Surrogate-model predictions

{"compound": "wurtzite BeO", "space_group": "P63mc", "system": "Re–Fe defect pair (Re_{Be}–Fe_{i})", "method": "estimated HSE06", "pairing energy for n-type limit, E_F = E_c (energy cost of separating the pair) [eV]": 0.37}
{"compound": "diamond cubic Si", "system": "vanadium interstitial neighboring a vanadium interstitial", "method": "ML-predicted HSE06", "pairing energy for vanadium_{i}^0 + vanadium_{i}^0 → (vanadium_{i}-vanadium_{i})^0 (energy cost of separating the pair) [eV]": 1.5}
{"compound": "hexagonal GaN", "system": "C–Lu defect pair (C_{N}–Lu_{Ga})", "method": "ML-HSE06", "pairing energy for C_{N}^3+ + Lu_{Ga}^0 + 2 h⁺ → (C_{N}-Lu_{Ga})^5+ (energy cost of separating the pair) [eV]": 0.74}
{"compound": "hexagonal La2O3", "system": "Ba–Cl defect pair (Ba_{La}–Cl_{O})", "method": "ML-predicted HSE06", "remark": "shallow levels aren't counted", "charge-state transition level (2-/1-) referenced to the VBM [eV]": 5.19}
{"compound": "rock-salt MgO", "system": "Nb–vacancy pair moving on the Mg sublattice, +1 charge state", "method": "ML-estimated r²SCAN", "migration barrier [eV]": 3.55}
{"compound": "rutile GeO2", "space_group": "P42/mnm", "system": "Te on O's site next to Te on O's site", "method": "surrogate HSE06", "remark": "shallow levels aren't counted", "charge-state transition level (1+/2+) referenced to the VBM [eV]": 1.73}
{"compound": "bulk 2H-MoS2", "system": "interstitial Sr diffusion, +2 charge state", "method": "surrogate HSE06", "migration barrier [eV]": 1.44}
{"compound": "monoclinic Ga2O3", "system": "B–vacancy defect pair (B_{Ga}–V_{O})", "method": "ML-predicted HSE06", "pairing energy for B_{Ga}^0 + V_{O}^2+ → (B_{Ga}-V_{O})^2+ (energy cost of separating the pair) [eV]": 1.14}